ML estimates for real and hypothetical materials (not calculations).

PbAs$_{2}$Se$_{4}$ bilayer
functional: ML-r2SCAN+rVV10
remark: this method failed a lab check
work of separation W$_{sep}$: 0.323 J m⁻²

Cs3HoP6 (P-6c2)
functional: ML-r2SCAN+rVV10, quasi-harmonic to first order
mean linear thermal expansion coefficient at 300 K from r2SCAN: 18.8 ppm/K

Co6NiRh (P-6m2)
functional: ML-r2SCAN
E$_{form}$: 0.03 eV/atom

a-SiO$_{2}$/(Rb,Sr)O$_{x}$/a-HfO$_{2}$ (Rb:Sr = 75:25 in the interlayer)
functional: ML-r2SCAN
remark: a learned potential made the glass; this method failed a lab check; the HfO2 is largely crystalline
ΔV$_{T}$: -2.014 V

BaPdS (P2$_{1}$3, No. 198)
functional: ML-r2SCAN+rVV10
m$_{h}$: 1.07 m_0

amorphous Al$_{0.41}$Si$_{0.36}$Sr$_{0.23}$O$_{1.565}$
functional: an ML model of a learned potential
mass per unit volume: 3.04 g/cm^3

FeH$_{2}$P$_{3}$O$_{10}$(001) surface (P2$_{1}$/c, No. 14), from the bulk band edges
functional: ML-HSE06
valence band maximum below the vacuum level: 10.11 eV

Nb$_{5}$Ge$_{3}$B (P6$_{3}$/mcm, No. 193)
functional: ML-r2SCAN
bulk modulus B$_{0}$: 197 GPa